Estimates from a network trained on simulations for real and hypothetical materials.

| Formula | Method | Remark | Effective work function (EWF) [eV] |
|---|---|---|---|
| a-HfSiO4 covered by crystalline PdTc | ML-DFT (r2SCAN) | a learned potential made the glass; this method failed a lab check | 4.8 |
| Ni3W on amorphous HfO2 with 4.5 O/nm² between them | ML-DFT (r2SCAN) | a learned potential made the glass; this method failed a lab check | 4.8 |
| a-ZrO2 covered by crystalline Zr3TaN4 | ML-DFT (r2SCAN) | a learned potential made the glass; this method failed a lab check | 3.7 |
| a-SiO2 covered by BiW | ML-DFT (r2SCAN) | a learned potential made the glass; this method failed a lab check | 4.0 |